# Learned estimates of DFT results

MgF2(110)/La2BiO2(103) interface, fit 3
functional: ML-r2SCAN+rVV10
remark: this method failed a lab check
work of separation W_sep: 0.89 J m-2

P63/mmc BaAgP(10-10) on P-3m1 AgScSe2(0001)
functional: ML-r2SCAN+rVV10
remark: this method failed a lab check
work of separation W_sep: 1.12 J m-2

I4/m Ti5Te4(110) on Cmcm FeAl6(001)
functional: ML-r2SCAN+rVV10
remark: this method failed a lab check
work of separation W_sep: 1.18 J m-2

YIr2(111)/Sr4P2O(101) interface
functional: ML-r2SCAN+rVV10
remark: this method failed a lab check
work of separation W_sep: 2.11 J m-2